Machine-learning estimates (not calculations).

Formula  Symmetry  System  Theory  Remark  Result
(1-10) SrSi2As2H4O8 surface  P-1  from the bulk band edges  ML-HSE06  -  ionization energy 7.55 eV
Rh host with Ba solute at T = 800 K  -  -  ML-r²SCAN  -  grain boundary segregation free energy -2.14 eV
Fe4NiS8  P63/mmc  -  ML-r²SCAN  -  K_0 84 GPa
crystalline Ta3GaN4/a-HfO2, interfacial oxygen 2 nm⁻²  -  -  ML-r²SCAN  a learned potential made the glass  unrelaxed work of adhesion 2.54 J/m^2
amorphous SiO2/HfO2 with a mixed-oxide dipole layer (75% B, 25% Mg)  -  -  ML-r²SCAN  a learned potential made the glass; this method failed a lab check; the HfO2 is largely crystalline  threshold voltage shift -0.269 V
Sc (0001)/Ga2O3 (0001) (corundum structure)  -  -  ML-r2SCAN+rVV10 with HSE06 band edges  -  n-type Schottky barrier height 0.25 eV
Zn2TiO4 (zinc orthotitanate)  R-3  -  ML-r2SCAN+rVV10  -  E_form -2.37 eV/atom
MgTiO3 (0001) [R-3] grown on YSF (0001) [P63/mmc]  -  -  ML-r2SCAN+rVV10 with HSE06 band edges  -  valence band step from the substrate to the film -1.72 eV
Hf4Fe4Sc8GeAsP2N12  Pmm2  -  ML-r²SCAN  -  E_form -1.59 eV/atom
Ta2AlC (0001) [P63/mmc] on a Cs2GeF6 (111) [Fm-3m] substrate  -  -  ML-r2SCAN+rVV10 with HSE06 band edges  this method failed a lab check  n-type Schottky barrier height 1.76 eV
RuGa4Mn3Nd3O21  R3  -  ML-r²SCAN  -  hole eff. mass 7.4 m0
amorphous Te-Sb-Zn (15 at.% Sb and 2 at.% Zn, balance Te)  -  -  ML-r2SCAN+rVV10  a learned potential made the glass  per-atom formation energy 0.06 eV/atom